At the ML-DFT (r2SCAN) level, Pt3Sb7 in Im-3m, #229 shows a bulk resistivity at room temperature of 59 uOhm cm. According to ML-DFT (r2SCAN), ordered Zr2Ga0.5Al0.5C in P-6m2, #187 has a bulk resistivity at room temperature of 23 uOhm cm. At the ML-DFT (r2SCAN) level, Ti3VC4 in Pm-3m shows a bulk resistivity at room temperature of 27 uOhm cm. According to ML-DFT (r2SCAN), Zr6TaIn6Ni3 in Pm-3m, #221 has a bulk resistivity at room temperature of 73 uOhm cm. According to ML-DFT (r2SCAN), Ca2PdGe3 in P6/mmm, #191 has a bulk resistivity at room temperature of 31 uOhm cm. At the ML-DFT-PBEsol level, MgZn3RuO in R3m, #160 shows a bulk resistivity at room temperature of 42 uOhm cm. At the ML-DFT (r2SCAN) level, ScHfP2 in I4_1/amd, #141 shows a bulk resistivity at room temperature of 16 uOhm cm. According to ML-PBEsol + SOC, V7TaC8 in P-31m, #162 has a bulk resistivity at room temperature of 41 uOhm cm. According to ML-DFT-PBEsol, MoTc2B in Cmcm, #63 has a bulk resistivity at room temperature of 33 uOhm cm. At the ML-DFT (r2SCAN) level, HfTi2C3 in Immm, #71 shows a bulk resistivity at room temperature of 15 uOhm cm. According to ML-DFT (r2SCAN), Sc3PTe2 in C2/m, #12 has a bulk resistivity at room temperature of 43 uOhm cm. According to ML-DFT (r2SCAN), Ge2Pd3 in Cmcm has a bulk resistivity at room temperature of 23 uOhm cm. According to ML-DFT-PBEsol, Cu3GaS4 in I-42m, #121 has a bulk resistivity at room temperature of 26 uOhm cm. At the ML-PBEsol + SOC level, Ti6RhSe2 in P-62m, #189 shows a bulk resistivity at room temperature of 72 uOhm cm. According to ML-DFT (r2SCAN), Tc3CuZn4 in I4/mmm, #139 has a bulk resistivity at room temperature of 29 uOhm cm. At the ML-DFT (r2SCAN) level, Tb3CuGa3 in C2/m, #12 shows a bulk resistivity at room temperature of 86 uOhm cm. According to ML-DFT (r2SCAN), Hf7Hg2H in I4/mmm, #139 has a bulk resistivity at room temperature of 56 uOhm cm. At the ML-DFT (r2SCAN) level, BiSr4Cd3 in Pmmm, #47 shows a bulk resistivity at room temperature of 44 uOhm cm. According to ML-DFT (r2SCAN), TaPd2Au2 in C2/m has a bulk resistivity at room temperature of 21 uOhm cm. At the ML-DFT (r2SCAN) level, Th3Cu2C4 in C2/m, #12 shows a bulk resistivity at room temperature of 60 uOhm cm. According to ML-DFT (r2SCAN), LaZn3 in Cmcm, #63 has a bulk resistivity at room temperature of 67 uOhm cm. According to ML-DFT (r2SCAN), TaTiReSi2Pd in P6_3/mmc, #194 has a bulk resistivity at room temperature of 79 uOhm cm. At the ML-DFT (r2SCAN) level, ZrBeSi2 in P4/nmm shows a bulk resistivity at room temperature of 20 uOhm cm. At the ML-DFT (r2SCAN) level, ThMn2Si2 in I4/mmm, #139 shows a bulk resistivity at room temperature of 59 uOhm cm. According to ML-PBEsol + SOC, MgZnCu2NiPd in R-3m, #166 has a bulk resistivity at room temperature of 6 uOhm cm. According to ML-DFT-PBEsol, Fe2Ta3 in I4/mmm, #139 has a bulk resistivity at room temperature of 32 uOhm cm. At the ML-DFT (r2SCAN) level, La6Mg23C in Fm-3m, #225 shows a bulk resistivity at room temperature of 148 uOhm cm. According to ML-DFT (r2SCAN), Li17SiNi5Au in P4/mmm has a bulk resistivity at room temperature of 19 uOhm cm. According to ML-DFT-PBEsol, Y5RhAu9 in Cm, #8 has a bulk resistivity at room temperature of 24 uOhm cm. At the ML-DFT-PBEsol level, Sc4Cu3Sb4Ru in Fm-3m, #225 shows a bulk resistivity at room temperature of 45 uOhm cm. At the ML-PBEsol + SOC level, CaPdSn3 in I4mm shows a bulk resistivity at room temperature of 29 uOhm cm. At the ML-DFT (r2SCAN) level, MgAg6Sn2 in P-421m shows a bulk resistivity at room temperature of 16 uOhm cm.